Surrogate-model predictions

- Fm-3m LiBr(100) on R-3m NaHoS2(10-14): estimated r2SCAN+rVV10 work of separation 0.8 J/m²
- Zr3GeO8 (101) on a BiNbO4 (100) substrate: estimated r2SCAN+rVV10 work of separation 1.8 J/m²
- cubic C (111) on a Na2S (110) substrate: estimated r2SCAN+rVV10 work of separation 1 J/m²
- BaCu4S3 (010) on a Li2S (111) substrate: estimated r2SCAN+rVV10 work of separation 0.5 J/m²